{"compound": "a-HfO₂/Be₃Hf interface, with 7 interfacial O atoms per nm²", "method": "ML-DFT (r2SCAN)", "remark": "a learned potential made the glass; this method failed a lab check", "Φ_m,eff [eV]": 3.59}
{"compound": "a-ZrO₂/CaAl interface", "method": "ML-DFT (r2SCAN)", "remark": "a learned potential made the glass; this method failed a lab check", "Φ_m,eff [eV]": 3.54}
{"compound": "a-ZrO₂/LaTa interface", "method": "ML-DFT (r2SCAN)", "remark": "a learned potential made the glass; this method failed a lab check", "Φ_m,eff [eV]": 3.57}
{"compound": "a-Al₂O₃/AgAl interface", "method": "ML-DFT (r2SCAN)", "remark": "a learned potential made the glass; this method failed a lab check", "Φ_m,eff [eV]": 3.75}
{"compound": "a-Al₂O₃/Sn₃Hf interface", "method": "ML-DFT (r2SCAN)", "remark": "a learned potential made the glass; this method failed a lab check", "Φ_m,eff [eV]": 4.27}
{"compound": "a-HfO₂/crystalline Sb₃Ta interface", "method": "ML-DFT (r2SCAN)", "remark": "a learned potential made the glass; this method failed a lab check", "Φ_m,eff [eV]": 4.51}
{"compound": "a-HfSiO₄/largely disordered PtHf interface", "method": "ML-DFT (r2SCAN)", "remark": "a learned potential made the glass; this method failed a lab check", "Φ_m,eff [eV]": 4.00}
{"compound": "a-ZrO₂/crystalline MoPd interface", "method": "ML-DFT (r2SCAN)", "remark": "a learned potential made the glass; this method failed a lab check", "Φ_m,eff [eV]": 4.26}
{"compound": "a-HfO₂/crystalline Ta₃Ru interface, with 4.5 interfacial O atoms per nm²", "method": "ML-DFT (r2SCAN)", "remark": "a learned potential made the glass; this method failed a lab check", "Φ_m,eff [eV]": 4.01}
{"compound": "Nb3Cr on amorphous HfO2", "method": "ML-DFT (r2SCAN)", "remark": "a learned potential made the glass; this method failed a lab check", "Φ_m,eff [eV]": 3.73}
{"compound": "a-SiO₂/crystalline HfTaC₂ interface", "method": "ML-DFT (r2SCAN)", "remark": "a learned potential made the glass; this method failed a lab check", "Φ_m,eff [eV]": 3.79}
{"compound": "a-HfO₂/MgSr interface", "method": "ML-DFT (r2SCAN)", "remark": "a learned potential made the glass; this method failed a lab check", "Φ_m,eff [eV]": 3.20}